Properties predicted by machine learning for materials that may not exist (not calculations).

amorphous W0.82Sr0.18O2.64 by ML-DFT-r2SCAN (remark: a learned potential made the glass) -> static dielectric constant 10.3
amorphous Si0.75Mg0.22P0.03O1.795 by ML-DFT-r2SCAN (remark: a learned potential made the glass) -> static dielectric constant 4.96